Machine-learning estimates:

We ran ML-r2SCAN with HSE06 band edges on a sulfur dopant on a phosphorus site in niobium oxyphosphate (NbO(PO₄)) [#36] (in the growth that favours it most) (remark: further charges may be stable) and found that its formation energy for EF in the middle of the band gap is -0.62 eV. We ran ML-r2SCAN+rVV10 with HSE06 band edges on Hg on O's site in MgHg2O3 [Imm2] (in the growth that favours it most) (remark: further charges may be stable) and found that its formation energy for EF in the middle of the band gap is 0.81 eV. When Si vacancy in Cu2MgSiS4 [Pmn21] (in the growth that favours it most) is calculated with ML-r2SCAN with HSE06 band edges (remark: further charges may be stable), the formation energy for EF in the middle of the band gap is 3.32 eV. We ran ML-r2SCAN with HSE06 band edges on a hydrogen interstitial defect in Hf₃Ni₄Bi₄ [#121] (in the growth that favours it most) (remark: further charges may be stable) and found that its formation energy for EF in the middle of the band gap is 1.13 eV. We ran ML-r2SCAN with HSE06 band edges on a lanthanum dopant on a barium site in barium orthostannate (Ba₂SnO₄) [#64] (in the growth that favours it most) (remark: further charges may be stable) and found that its formation energy for EF in the middle of the band gap is -0.58 eV. When a hydrogen interstitial defect in inverse spinel zinc orthostannate [#91] (in the growth that favours it most) is calculated with ML-r2SCAN with HSE06 band edges (remark: further charges may be stable), the formation energy for EF in the middle of the band gap is -0.01 eV. When a hydrogen interstitial defect in ordered BeTe₀.₂₅Se₀.₇₅ [#25] is calculated with an ML model of the study of a defect (r2SCAN+rVV10, against HSE06's band edges) (remark: further charges may be stable), the formation energy of the defect with the Fermi level at mid-gap, under growth conditions that favour it is 1.86 eV. When a selenium dopant on a carbon site in boron carbide (B₄C) [#166] (in the growth that favours it most) is calculated with ML-r2SCAN with HSE06 band edges (remark: further charges may be stable), the formation energy for EF in the middle of the band gap is 3.28 eV. When interstitial Si in Mg2Si [Fm-3m] (in the growth that favours it most) is calculated with ML-r2SCAN with HSE06 band edges (remark: further charges may be stable), the formation energy for EF in the middle of the band gap is 2.21 eV. When barium on the holmium site in Li₃BaHoO₄ [#12] (in the growth that favours it most) is calculated with ML-r2SCAN with HSE06 band edges (remark: further charges may be stable), the formation energy for EF in the middle of the band gap is 0.70 eV. We ran an ML model of the study of a defect (r2SCAN, against HSE06's band edges) on a zinc interstitial defect in NbOBr₂Cl [#113] (remark: further charges may be stable) and found that its formation energy of the defect with the Fermi level at mid-gap, under growth conditions that favour it is 0.06 eV. When a niobium dopant on a tungsten site in WSiSe₄ [#35] (in the growth that favours it most) is calculated with ML-r2SCAN+rVV10 with HSE06 band edges (remark: further charges may be stable), the formation energy for EF in the middle of the band gap is -0.33 eV. We ran ML-r2SCAN with HSE06 band edges on a tantalum monovacancy in Ta₂Pt₃S₈ [#55] (in the growth that favours it most) (remark: further charges may be stable) and found that its formation energy for EF in the middle of the band gap is 3.59 eV. When a ruthenium interstitial defect in ordered Ga₀.₁₂₅Al₀.₈₇₅N [#8] (in the growth that favours it most) is calculated with ML-r2SCAN with HSE06 band edges (remark: further charges may be stable), the formation energy for EF in the middle of the band gap is 7.40 eV. We ran ML-r2SCAN+rVV10 with HSE06 band edges on zinc on the barium site in BaZnSe₂ [#122] (in the growth that favours it most) (remark: further charges may be stable) and found that its formation energy for EF in the middle of the band gap is 1.25 eV. When interstitial H in KMnScTe3 [Cmcm] (in the growth that favours it most) is calculated with ML-r2SCAN+rVV10 with HSE06 band edges (remark: further charges may be stable), the formation energy for EF in the middle of the band gap is 1.71 eV.